## C10H12ClNO2 (space group P-1)
ML-HSE06 results
estimated band gap: 4.0 eV

## Mg(SH)I (space group P6_3mc)
an ML model of an optimally tuned hybrid with spin-orbit coupling results
estimated band gap: 5.4 eV

## TlHg2Nb3O10 (space group P3m1)
ML-HSE06 results
estimated band gap: 2.3 eV

## Li2Ag2TiS4 (space group I-42m)
ML-G0W0 with spin-orbit coupling results
estimated band gap: 3.0 eV